CoC2PO4NH6 in P-1 / ML-r2SCAN+rVV10 / predicted band gap volume deformation potential: 0.64 eV